Estimates, from a fitted model

Columns: ML-estimated atomic volume [Å^3]; ML-estimated thermal conductivity [W/mK]; ML-estimated melting point [K]
Ca₂LiGaGe₂: 22 2.0 1213
Sn₃CdAg₂SiSe₇: 26 0.32 866
KPbBrO: 27 0.9 864
Cs₃Bi₂Br₂.₈₅I₆.₁₅: 44 0.20 864
Zr₆Sb₅Al: 22 5.3 1971
BaCu₂Ge₂: 20 31 1271
SiPtS₄: 20 17 1152
KHfPtF₇: 14.7 1.4 1005
Fe₂Cd₃Ge₃O₁₂: 11.7 4.5 1467
Li₃IrN₆O₁₂: 11.4 1.9 531
TiVCl₇O: 26 1.1 408
FePWO₇: 13.2 3.7 1322
Ba₂.₆₇La₀.₃Sn₀.₇Sb₂.₃₃Se₈: 30 0.41 1129
Rb₂Cu₃H₈Se₄O₁₆: 12.6 1.5 705
RbH₂O: 15.1 1.8 572
Sr₅Ca₂Sb₄O₂: 28 1.2 1707
AgAsH₆C₄N₂F₆: 11.4 1.0 399
EuAu₂: 23 24 1419
La₂HoIO₄: 19.3 2.7 2168
Ba₅P₃Cl₃O₁₉: 15.6 1.7 1181
Al₂Re: 14.4 31 2072
NaGa₀.₇₂In₀.₀₈Yb₀.₁₈Er₀.₀₂F₄ (P-6): 12.6 2.3 1022
ZrNbSi: 17.8 27 2526
Mg₃Sr₂Ta₄O₁₅: 12.2 1.8 1920